| Crystal | Space group | System | Method | Remark | Result |
|---|---|---|---|---|---|
| Sc3Zn3N | Fd-3m, no. 227 | neutral V(N), N-rich | ML-r2SCAN meta-GGA | - | defect formation energy 4.71 eV |
| Sc5Ti3N8 | R-3m | - | ML-r²SCAN+rVV10 | - | energy of formation -2.18 eV/atom |
| La5Pb2H4 | I4/mmm | (001) surface | ML-r2SCAN meta-GGA | - | surface energy 0.66 J/m2 |
| Ca4U3SnTe6C2O30 | P-1, no. 2 | - | ML-r²SCAN+rVV10 | - | hole mass 10.2 m_e |
| Y4Si2C | C2/m, no. 12 | (401) surface plane | ML-DFT (PBEsol) | - | surface energy 1.21 J/m2 |
| Sn2TeS | Pmc21 | - | ML-r²SCAN+D4 | - | estimated band gap 0.56 eV |
| Pt3Zn on Si(111), with segregated Be | - | - | ML-r2SCAN meta-GGA | - | interface energy -1.34 J/m² |
| amorphous 48.9ZrO2–30.9TiO2–13.8MgO–6.4Y2O3 (mol%) | - | - | ML-r²SCAN+rVV10 | a learned potential made the glass | formation energy -3.53 eV/atom |
| amorphous Co67Y28B5 | - | - | ML-r2SCAN meta-GGA | a learned potential made the glass | formation energy 0.00 eV/atom |
| TiFe4Ni6SnO16 | P-1, no. 2 | - | ML-PBEsol+U | - | electronic permittivity 6.48 |
| film of Pnma SrCaSi(100) on Fm-3m ZrO2(110) | - | - | ML-r²SCAN+rVV10 | this method failed a lab check | work of separation 1.30 J/m² |
| MgSr3Sc2Ta2O12 | Pn-3, no. 201 | (111) surface plane | ML-r2SCAN meta-GGA | - | surface energy 1.58 J/m2 |
| Rh5Ge7 | I4mm, no. 107 | - | ML-r2SCAN meta-GGA | - | phonon-limited resistivity at 300 K 75 μΩ cm |
| CuSe2/O-terminated diamond(110) | - | - | ML-r2SCAN meta-GGA | - | interface energy 2.24 J/m² |
| YH2/Ge(001) | - | - | ML-r²SCAN with HSE06 band edges | this method failed a lab check | electron barrier 0.29 eV |
| Ti on top of a-HfSiO4, interfacial oxygen 2 nm⁻² | - | - | ML-r2SCAN meta-GGA | a learned potential made the glass; this method failed a lab check | effective work function 3.93 eV |